# Surrogate-model predictions for real and hypothetical materials (not calculations)

We ran ML-DFT-r2SCAN on TlAlSe2 (Fd-3m, no. 227) (remark: without LO-TO splitting) and found that its maximum zone-center phonon frequency (no LO-TO splitting) is 411 cm-1.